A fitted model's guesses for materials that may not exist (not simulated directly).

formula	space group	theory	average interband contribution to Im(ε) in the 800–2500 nm range
TiPtZn	P6̄m2, hexagonal	ML-r²SCAN	35
Ti4B3Te3Pt2	Pmmn	ML-r²SCAN	23
AgGaAl₂	R3m, rhombohedral	ML-r²SCAN	82
ThCoTi	P-62m	ML-r²SCAN	50
LaCeY10Ag12	Cmmm	ML-r²SCAN	31
Nb₆Mo₅Pd	P4bm, tetragonal	ML-r²SCAN	68
W5Se4	I4/m	ML-r²SCAN	24
Zr₅MnSb₂Pd₄	P6₃mc, hexagonal	ML-r²SCAN	37
ScMg₂Al	Cmcm, orthorhombic	ML-r²SCAN	38
Ti₄RuFe	P4/mmm, tetragonal	ML-r²SCAN	33
CaNiZn₂Ga	P4/mmm, tetragonal	ML-r²SCAN	15
Hf₂YRh	P4/mmm, tetragonal	ML-r²SCAN	36
NbGeRuRhO₅	Cmmm, orthorhombic	ML-r²SCAN	10
YMnNi₂Ir₂Pd	R3m, rhombohedral	ML-r²SCAN	55
Ca₂Y₂Al₃Pd₂	R3m, rhombohedral	ML-r²SCAN	35
L21 LaCu₂In	-	ML-r²SCAN	33
HfCrN₂	P4/mmm, tetragonal	ML-r²SCAN	11
Ti₆Tl₂SnB₂Au₆	P3m1, trigonal	ML-r²SCAN	37
BaRuAgAs2	I-4m2	ML-r²SCAN	20
LaLiGe₂	Pnma, orthorhombic	ML-r²SCAN	19
PbMgRh	Pnma, orthorhombic	ML-r²SCAN	30
La₈As₃AuSe₄	Fm3̄m, cubic	ML-r²SCAN+rVV10	19
Li₂DyZrAl₂	Amm2, orthorhombic	ML-r²SCAN	33
YIrAu₂Ga₂	P3̄m1, trigonal	ML-r²SCAN	31